ML estimates for known or invented materials (not calculations)

We ran ML-r2SCAN on ordered Ba0.75Sr0.25F2 [I4/mmm] (at 300 kelvin) and found that its monoisotopic lattice thermal conductivity is 4.5 W/(m K).
When Hf(SeO4)2 [Pmmm] (at 300 kelvin) is calculated with ML-r2SCAN, the monoisotopic lattice thermal conductivity is 1.89 W/(m K).